Machine-learning estimates, not calculations

polar orthorhombic HfO2, extra, interstitial Cu atom beside Zr replacing a Hf atom / ML-HSE06 / energy gain upon Zr_Hf(0) + Cu_i(+2) → Zr_Hf–Cu_i(+2): 0.03 eV
α-Al2O3, interstitial Li directly beside the Mg-on-Al substitution / ML-estimated HSE06 / binding energy of the 0 complex: 0.59 eV